Estimated by a model fitted to DFT

We ran surrogate HSE06 on a Mn–Fe defect pair (Mn$_\text{Hf}$–Fe$_\text{i}$) in baddeleyite-type hafnium oxide (remark: shallow levels aren't counted) and found that its (2+/+) level relative to the valence band maximum is 1.49 eV. We ran ML-predicted HSE06 on a Mn–P defect pair (MnGa–PN) in gallium nitride (GaN) (remark: shallow levels aren't counted) and found that its (+/0) level relative to the valence band maximum is 1.03 eV. When a Sn–N defect pair (Sn$_\text{Ti}$–N$_\text{i}$) in rutile titanium dioxide in P4$_{2}$/mnm, No. 136 is calculated with estimated HSE06 (remark: shallow levels aren't counted), the (+/0) level relative to the valence band maximum is 1.85 eV. When Li on Zr's site next to interstitial Li in monoclinic ZrO2 in P21/c is calculated with surrogate HSE06 (remark: shallow levels aren't counted), the (0/2-) level relative to the valence band maximum is 1.46 eV.